Surrogate-model predictions for materials that may not exist (not first-principles results).

- a-Sr63N25H12 (ρ = 2.378 g/cm³): ML-r²SCAN+rVV10 (remark: a learned potential made the glass) Young's modulus 39.0 GPa
- a-B68P23W9: ML-DFT-r2SCAN (remark: a learned potential made the glass; the modulus is about 15% above a fully relaxed glass's) Young's modulus 189 GPa
- a-C66Si28Cu6 (ρ = 2.865 g/cm³): ML-r²SCAN+rVV10 (remark: a learned potential made the glass) Young's modulus 286 GPa
- a-Te69B28Hf3: ML-DFT-r2SCAN (remark: a learned potential made the glass; the modulus is about 15% above a fully relaxed glass's) Young's modulus 23.8 GPa
- a-Se39As27Ge19S15: ML-r²SCAN+rVV10 (remark: a learned potential made the glass) Young's modulus 17.8 GPa
- amorphous Co47B32Y16Fe5: ML-DFT-r2SCAN (remark: a learned potential made the glass; the modulus is about 15% above a fully relaxed glass's) Young's modulus 142 GPa
- a-SnO2-P2O5 (molar ratio 66.7:33.3): ML-r²SCAN+rVV10 (remark: a learned potential made the glass) Young's modulus 72 GPa
- a-Se67Ge26Sb7: ML-r²SCAN+rVV10 (remark: a learned potential made the glass) Young's modulus 15.2 GPa
- a-BaO-SiO2 (molar ratio 55:45): ML-r²SCAN+rVV10 (remark: a learned potential made the glass) Young's modulus 50.2 GPa
- a-Ga0.51In0.36Zn0.13O1.435: ML-r²SCAN+rVV10 (remark: a learned potential made the glass) Young's modulus 109 GPa
- a-B2O3-Y2O3-TiO2 (molar ratio 63.2:12.3:24.6): ML-r²SCAN+rVV10 (remark: a learned potential made the glass) Young's modulus 63 GPa
- a-La2O3-Bi2O3 (33 mol% Bi2O3, balance La2O3): ML-r²SCAN+rVV10 (remark: a learned potential made the glass) Young's modulus 59 GPa
- amorphous Ti72Sr28 alloy: ML-DFT-r2SCAN (remark: a learned potential made the glass; the modulus is about 15% above a fully relaxed glass's) Young's modulus 35.9 GPa
- amorphous Hf87Si13 oxynitride with 55% N: ML-r²SCAN+rVV10 (remark: a learned potential made the glass) Young's modulus 165 GPa
- amorphous Al77B20Si3 alloy: ML-DFT-r2SCAN (remark: a learned potential made the glass; the modulus is about 15% above a fully relaxed glass's) Young's modulus 99 GPa
- a-Si0.56Mg0.32Ba0.12O0.86N0.46: ML-r²SCAN+rVV10 (remark: a learned potential made the glass) Young's modulus 109 GPa
- a-Si0.64Y0.36O0.66N0.77: ML-r²SCAN+rVV10 (remark: a learned potential made the glass) Young's modulus 139 GPa
- amorphous P18Ag26Se56: ML-r²SCAN+rVV10 (remark: a learned potential made the glass) Young's modulus 27.1 GPa
- a-Si0.85B0.15O0.9N0.68: ML-r²SCAN+rVV10 (remark: a learned potential made the glass) Young's modulus 130 GPa
- a-Ta2O5-HfO2-Nb2O5 (molar ratio 57.5:33.3:9.2): ML-r²SCAN+rVV10 (remark: a learned potential made the glass) Young's modulus 96 GPa
- amorphous Hf55Si34Nb11 oxide: ML-r²SCAN+rVV10 (remark: a learned potential made the glass) Young's modulus 101 GPa
- amorphous Lu44B30Al26 oxynitride with 34% N: ML-r²SCAN+rVV10 (remark: a learned potential made the glass) Young's modulus 116 GPa
- a-Te43Ge29Si28: ML-r²SCAN+rVV10 (remark: a learned potential made the glass) Young's modulus 34.6 GPa
- amorphous Ni90B5Mo5 alloy: ML-DFT-r2SCAN (remark: a learned potential made the glass; the modulus is about 15% above a fully relaxed glass's) Young's modulus 130 GPa
- a-WO3-GeO2-In2O3 (molar ratio 76.6:17:6.4): ML-r²SCAN+rVV10 (remark: a learned potential made the glass) Young's modulus 40.0 GPa
- a-HfO2-SiO2-ZrO2 (32 mol% SiO2 and 11 mol% ZrO2, balance HfO2): ML-r²SCAN+rVV10 (remark: a learned potential made the glass) Young's modulus 114 GPa
- a-In2O3-SiO2-WO3 (molar ratio 38.9:38.9:22.2): ML-r²SCAN+rVV10 (remark: a learned potential made the glass) Young's modulus 80 GPa
- amorphous Co50B31W19 alloy: ML-DFT-r2SCAN (remark: a learned potential made the glass; the modulus is about 15% above a fully relaxed glass's) Young's modulus 231 GPa
- amorphous Ta69Si20Hf11 oxide: ML-r²SCAN+rVV10 (remark: a learned potential made the glass) Young's modulus 87 GPa
- amorphous P60Si40 oxynitride with 32% N: ML-r²SCAN+rVV10 (remark: a learned potential made the glass) Young's modulus 96 GPa
- amorphous SiO2-doped Ta2O5 (14.8 mol% SiO2): ML-r²SCAN+rVV10 (remark: a learned potential made the glass) Young's modulus 89 GPa
- amorphous Zr59Bi41 oxide: ML-r²SCAN+rVV10 (remark: a learned potential made the glass) Young's modulus 87 GPa